Compound & Space group & Theory & Remark & Result \\
\hline
tetragonal BaZnIrP$_{2}$ & I-4m2, #119 & ML-r²SCAN & - & electrical resistivity times electron MFP 16.6 ×10⁻¹⁶ Ω m² \\
orthorhombic MgZnSnO$_{4}$ & Imma, #74 & ML-r²SCAN & - & ΔE(VB1–VB2) 0.009 eV \\
rhombohedral CaBi$_{2}$PdO$_{6}$ & R3, #146 & ML-r²SCAN & - & DOS effective mass m*$_{DOS}$ (holes) 6.7 m₀ \\
rhombohedral NaErS$_{2}$(10-14)/chalcopyrite CaGeN$_{2}$(110) stack & - & ML-r2SCAN+rVV10 & - & interface dipole barrier 0.41 eV \\
tetragonal ordered CuIn$_{0.5}$Ga$_{0.5}$S$_{2}$ & I-42m, #121 & ML-r²SCAN & - & maximum TSM electromechanical coupling k² 1.1 % \\
triclinic Li$_{4}$La$_{4}$ScInFe$_{2}$ & P1, #1 & ML-r²SCAN & probably metallic, and in good metals electrons carry most of the heat & minimum lattice thermal conductivity κ$_{min}$ 0.461 W/m·K \\
cubic Al$_{4}$Rh$_{7}$Sn$_{6}$ & Im-3m, #229 & ML-r²SCAN & - & ε″ (interband, 0.75 eV) 26.3 \\
orthorhombic Bi$_{2}$CaO$_{4}$ & Pmn2$_{1}$, #31 & ML-r2SCAN shifted to the HSE06 gap & - & direct absorption edge (α = 1 μm⁻¹) 3.23 eV \\